Surrogate-model predictions

Fm-3m YB12(110) on P6/mmm TaB2(10-11) by surrogate r2SCAN+rVV10 -> work of separation W_sep 3.02 J m⁻²
BaCl₂ (100) [Pnma] deposited on Tl₂PtCl₆ (110) [Fm-3m] by surrogate r2SCAN+rVV10 -> work of separation W_sep 0.31 J m⁻²